Learned estimates of DFT results for real and hypothetical materials (not calculations):

According to ML-r2SCAN with HSE06 band edges, a Cl_O center in MoB2O6 (P2/c, no. 13) (remark: further charges may be stable) has a (0/−) acceptor level above the valence band of 3.79 eV.

According to ML-r²SCAN, Cu3AuIn3Ge2 (P-62m) has an E_form of 0.05 eV per atom.

According to ML-r²SCAN, the strontium molybdenum carbide Sr2Mo2C3 (C2/m, no. 12) has a shear elastic modulus of 55 GPa.

According to ML-r²SCAN, a neutral V_H center in cesium strontium hydride CsSrH3 (Pnma, no. 62) (hydrogen chemical potential at its upper limit) has an E_f of 1.45 eV.

According to ML-r2SCAN+rVV10, W(110) on O-ended PtCoO2(01−11) (delafossite structure) (remark: this method failed a lab check) has a W_sep of 3.77 J/m^2.

According to ML-HSE06, a (0001) slab of platinum(IV) sulfide (R-3m, no. 166) (from the bulk band edges) has an E_vac − E_VBM of 6.49 eV.

At the ML-HSE06 level, Sr3Sc2O5Te (P4/mmm, no. 123) shows a predicted electronic band gap of 3.18 eV.

At the ML-r2SCAN with hybrid band edges level, amorphous Ge0.6Al0.4O1.8 on 4H-SiC (remark: a learned potential made the glass; this method failed a lab check) shows a CBO (insulator relative to the semiconductor) of 0.22 eV.

According to ML-r²SCAN, Zr6SiSn2 (C2) has a Drude plasma energy ħΩ_p of 2.31 eV.

According to ML-HSE06, SrSi4O9 (P321, no. 150) has a static εr of 9.0.

At the ML-GGA-PBEsol level, the rubidium lead aluminum germanide Rb2PbAlGe2 (P-4m2, no. 115) shows a predicted electronic band gap of 0.00 eV.

According to ML-r²SCAN, the scandium cobalt ruthenium phosphide ScCo3Ru3P4 (P-6m2, no. 187) has a Drude plasma energy ħΩ_p of 2.13 eV.